Learned estimates of DFT results (not calculations):

Pd3Pb on Si(111), with segregated P; ML-r2SCAN with HSE06 band edges (remark: this method failed a lab check); φ_Bn: 0.5 eV